1. intermetallic CoIrGa in F-43m: ML-DFT-r2SCAN shear modulus 53 GPa
2. tantalum gallium antimonide (Ta5Ga2Sb) in I4/mcm, (211) surface plane: an ML model of the study of adsorption in HSE06+D4 (starting from r2SCAN's structures) adsorption energy of O by HSE06+D4 -3.17 eV
3. scandium palladium oxide (Sc3PdO) in R3, (2-1-13) surface plane: ML-DFT-r2SCAN adsorption energy of H by r2SCAN -1.21 eV
4. potassium sodium lithium phosphide (K3Na2LiP18) in P1: ML-DFT-r2SCAN (remark: without LO-TO splitting) highest zone-center phonon 507 cm⁻¹
5. gold gallium antimonide (Au5GaSb) in P4/mmm: ML-DFT-r2SCAN plasma frequency 6.53 eV
6. potassium lithium gallium arsenide (K2LiGaAs2) in Cmce, arsenic-site vacancy: ML-DD-RSH-CAM (remark: further charges may be stable) transition level above valence band (+1/0) 1.51 eV
7. AlIn3FeTeAs5 in P-1: ML-r2SCAN+rVV10 estimated band gap 0.03 eV
8. Ta7Tl7Te3O37 in P-6c2: ML-r2SCANh static dielectric constant 24.5
9. Mg3Ti2O7 in Pnma: ML-DFT-r2SCAN static dielectric constant 39.1
10. a-SiTaON (16.1 at.% Si, 15.5 at.% Ta, 62.9 at.% O and 5.5 at.% N): ML-r2SCAN+rVV10 (remark: a learned potential made the glass) formation energy -2.81 eV/atom
11. K4Eu6V15Cl9O27 in P4mm: ML-DFT-r2SCAN bulk modulus 85 GPa
12. KSb0.25Nb0.75O3/CaZrO3 heterojunction, strained to PbHfO3 (001): an ML model of a dielectric-dependent hybrid + SOC (remark: this method failed a lab check) electron barrier from the first layer into the second 2.62 eV
13. AlGeSb in Ama2, neutral aluminum-site vacancy, Al-rich chemical potentials: ML-DFT-r2SCAN formation energy 2.27 eV
14. amorphous zirconium magnesium tantalum oxide (Zr0.56Mg0.23Ta0.21O1.875): ML-r2SCAN+rVV10 (remark: a learned potential made the glass) density 5.84 g/cm³
15. In0.0625Al0.4375Ga0.5N/Zn0.75Mg0.25O heterojunction, strained to GaN (0001): ML-HSE06 + SOC (remark: this method failed a lab check) electron barrier from the first layer into the second -0.35 eV
16. sodium cobalt rhodium sulfide (Na8CoRh7S16) in Fm-3m, (311) surface plane, from the bulk band edges: ML-r2SCAN+rVV10 ionization energy 4.77 eV